{"formula": "Co₃O₅Sb", "sg": "Pbam", "xc": "ML-HSE06", "electronic zero-frequency reflectivity R(0)": 0.13}
{"formula": "Fr3AlS3", "sg": "P21/c", "xc": "ML-r2SCAN", "wavenumber of the most intense infrared band [1/cm]": 429}
{"formula": "SbAsTeS₂", "sg": "R3m", "xc": "ML-r2SCAN+rVV10 shifted to the HSE06 gap", "direct optical absorption onset E_onset at 1 μm⁻¹ [eV]": 1.0}
{"formula": "Co₃Rb₂S₄", "sg": "Ibam", "xc": "ML-r2SCAN and HSE06", "wavenumber of the most intense infrared band [1/cm]": 292}
{"formula": "V₂BaB₂", "sg": "I4/mmm", "xc": "ML-r2SCAN", "elastic stiffness C11 [GPa]": 197}
{"formula": "Ti4GaB2", "sg": "Cmcm", "xc": "ML-r2SCAN", "resistivity × MFP, worst axis [×10⁻¹⁶ Ω m²]": 35}
{"formula": "Cd₂Ge₃O₈", "sg": "P6₃mc", "xc": "ML-r2SCAN", "Fröhlich coupling constant α for electrons": 1.3}
{"formula": "Mg8Cd7ZnO16", "sg": "P-1", "xc": "ML-r2SCAN + spin-orbit coupling", "VB spin splitting [meV]": 0.0}
{"formula": "Hg₄Ga₃Zn₄Cs₃S₁₄", "sg": "P2₁/m", "xc": "ML-r2SCAN+rVV10 shifted to the HSE06 gap", "nc(589 nm)": 2.4}
{"formula": "TiCr7I14Br10", "sg": "C2/m", "xc": "ML-r2SCAN+U+rVV10 shifted to the HSE06 gap", "long-wavelength refractive index": 2.4}
{"formula": "Ba2Y6CuNi9Sb7", "sg": "F-43m", "xc": "ML-r2SCAN", "volume-normalised absorption cross-section of a small spherical particle in water over 400–700 nm [μm²/μm³]": 15}
{"formula": "RhLaSr₃O₆", "sg": "R3̄c", "xc": "ML-r2SCAN", "predicted smallest direct band-gap energy Eg,dir [eV]": 2.4}
{"formula": "Nd2ScNbSb2", "sg": "Immm", "xc": "ML-PBEsol", "volume per atom [Å³/atom]": 25}
{"formula": "ClSc₈S₄", "sg": "I4/m", "xc": "ML-r2SCAN", "θ_Debye [K]": 389}
{"formula": "SrTiCu2Si", "sg": "Imm2", "xc": "ML-r2SCAN", "universal anisotropy": 0.6}
{"formula": "Co₃Fe₄Sc", "sg": "P4/mmm", "xc": "ML-r2SCAN", "optical reflectivity R at 650 nm [%]": 58}
{"formula": "Mg₃SnC₄O₁₂", "sg": "R32", "xc": "ML-r2SCAN shifted to the HSE06 gap", "direct optical absorption onset E_onset at 1 μm⁻¹ [eV]": 5.4}
{"formula": "AlSb", "sg": "F-43m", "case": "Ti on Al's site, in the growth that favours it most", "xc": "ML-r2SCAN+rVV10 with HSE06 band edges", "remark": "further charges may be stable", "E_form at the VBM (q = -1) [eV]": 2.8}
{"formula": "AuMg₂Te₃", "sg": "Cmcm", "xc": "ML-r2SCAN+rVV10", "interband contribution to ε2 at 1.25 eV": 4.7}
{"formula": "TaNbAs4Se11", "sg": "P-1", "xc": "ML-r2SCAN", "volume per atom [Å³/atom]": 26}
{"formula": "Cr₃Ca₅O₁₂Cl", "sg": "P6₃", "xc": "ML-r2SCAN+U", "gap to the next-higher conduction band in the same spin channel [eV]": 0.0}
{"formula": "TiGe", "sg": "Cmcm", "xc": "ML-r2SCAN", "best-axis ρλ [×10⁻¹⁶ Ω m²]": 19}
{"formula": "AgGa₃In₉Ta₃", "sg": "P6₃/mmc", "xc": "ML-r2SCAN", "optical reflectivity R at 633 nm [%]": 61}
{"formula": "Ti₂SmO₅", "sg": "Pbam", "xc": "ML-r2SCAN+U shifted to the HSE06 gap", "optical constant n at 589 nm": 2.3}
{"formula": "Ti4Mo3Ga", "sg": "Pmmm", "xc": "ML-r2SCAN", "longitudinal speed of sound [km/s]": 5.6}
{"formula": "Ba3Ra8SrBi8", "sg": "P-4m2", "xc": "ML-r2SCAN + spin-orbit coupling", "VB spin splitting [meV]": 0.0}
{"formula": "MgZr4Co5", "sg": "P4/mmm", "xc": "ML-r2SCAN", "interband contribution to ε2 at 3 eV": 19}
{"formula": "Sn₂Ga₂Ba", "sg": "I4/mmm", "xc": "ML-r2SCAN", "volume-normalised absorption cross-section of a small spherical particle in water over 400–700 nm [μm²/μm³]": 12}
{"formula": "PdSb₂(110)/Bi₂Te₃(0001)", "xc": "ML-r2SCAN+rVV10", "minimum distance across the interface d_min [angstrom]": 2.9}
{"formula": "PtAuMgZr", "sg": "P6₃mc", "xc": "ML-r2SCAN", "CIE L*": 73}
{"formula": "ZrY₃Cs₃S₈", "sg": "C222₁", "xc": "ML-HSE06", "predicted smallest direct gap including spin–orbit coupling (SOC) [eV]": 2.7}
{"formula": "Tl2FeSnTe4", "sg": "I-42m", "xc": "ML-r2SCAN+rVV10", "predicted band gap with SOC [eV]": 0.2}